Within ML-r²SCAN, the AuRu–ZrO2 interface (remark: a learned potential made the glass; this method failed a lab check) is found to have an effective metal work function of 4.69 eV.

Within ML-r²SCAN, crystalline OsScN2 on amorphous Al2O3 with 7 O/nm² between them (remark: a learned potential made the glass; this method failed a lab check) is found to have an effective metal work function of 5.38 eV.

the crystalline SiInC2–ZrO2 interface was studied in ML-r²SCAN (remark: a learned potential made the glass; this method failed a lab check), where its effective metal work function equals 3.84 eV.

the Ni3Y–HfO2 interface was studied in ML-r²SCAN (remark: a learned potential made the glass; this method failed a lab check), where its effective metal work function equals 3.66 eV.

Within ML-r²SCAN, the crystalline TaVN2–ZrO2 interface (remark: a learned potential made the glass; this method failed a lab check) is found to have an effective metal work function of 3.65 eV.

Within ML-r²SCAN, Ru3In on amorphous Al2O3 (remark: a learned potential made the glass; this method failed a lab check) is found to have an effective metal work function of 4.23 eV.

the crystalline Cr3V–Al2O3 interface, with 4.5 O/nm² at the interface was studied in ML-r²SCAN (remark: a learned potential made the glass; this method failed a lab check), where its effective metal work function equals 4.35 eV.

the crystalline HfTiN2–ZrO2 interface was studied in ML-r²SCAN (remark: a learned potential made the glass; this method failed a lab check), where its effective metal work function equals 3.54 eV.

Within ML-r²SCAN, the Sb3La–HfO2 interface (remark: a learned potential made the glass; this method failed a lab check) is found to have an effective metal work function of 3.77 eV.

the Ni3Al–ZrO2 interface was studied in ML-r²SCAN (remark: a learned potential made the glass; this method failed a lab check), where its effective metal work function equals 4.17 eV.

Within ML-r²SCAN, OsTi on amorphous Al2O3 (remark: a learned potential made the glass; this method failed a lab check) is found to have an effective metal work function of 3.86 eV.

the crystalline RhN–Al2O3 interface was studied in ML-r²SCAN (remark: a learned potential made the glass; this method failed a lab check), where its effective metal work function equals 4.52 eV.

GaTi on amorphous HfO2 with 7 O/nm² between them was studied in ML-r²SCAN (remark: a learned potential made the glass; this method failed a lab check), where its effective metal work function equals 4.06 eV.

the crystalline PtW–Al2O3 interface, with 2 O/nm² at the interface was studied in ML-r²SCAN (remark: a learned potential made the glass; this method failed a lab check), where its effective metal work function equals 4.87 eV.

Within ML-r²SCAN, Mn on amorphous HfO2 (remark: a learned potential made the glass; this method failed a lab check) is found to have an effective metal work function of 4.05 eV.

the crystalline HfLuN2–Al2O3 interface, with 4.5 O/nm² at the interface was studied in ML-r²SCAN (remark: a learned potential made the glass; this method failed a lab check), where its effective metal work function equals 4.12 eV.